Surrogate-model predictions

ML-estimated DFT-HSE06 gives a Li interstitial neighboring a Sc-for-Si substitution in β-CSi (remark: shallow levels aren't counted) a transition level above valence band (+1/0) of 0.09 eV.

ML-DFT-HSE06 predicts that a N interstitial neighboring a Li interstitial in m-HfO2 (remark: shallow levels aren't counted) has a transition level above valence band (+3/+2) of 1.79 eV.

ML-estimated DFT-HSE06 gives a vacancy of Si next to a vacancy of Si in HfSiO4 [I41/amd] (remark: shallow levels aren't counted) a transition level above valence band (-4/-5) of 3.63 eV.

surrogate DFT-HSE06 gives a Mn interstitial neighboring an In substitutional in Si (remark: shallow levels aren't counted) a transition level above valence band (+1/0) of 0.84 eV.

ML-estimated DFT-HSE06 predicts that a Ta-for-Ga substitution neighboring a B-for-Ga substitution in GaN (remark: shallow levels aren't counted) has a transition level above valence band (+1/0) of 2.91 eV.

ML-DFT-HSE06 gives a Cr interstitial neighboring a F-for-O substitution in bixbyite In2O3 (remark: shallow levels aren't counted) a transition level above valence band (+2/+1) of 2.08 eV.

ML-estimated DFT-HSE06 predicts that an O substitutional neighboring a Co substitutional in diamond (C) (remark: shallow levels aren't counted) has a transition level above valence band (0/-1) of 3.14 eV.

ML-DFT-HSE06 gives B on Ga's site next to Ta on Ga's site in zinc-blende GaAs [F-43m] (remark: shallow levels aren't counted) a transition level above valence band (+2/+1) of 0.57 eV.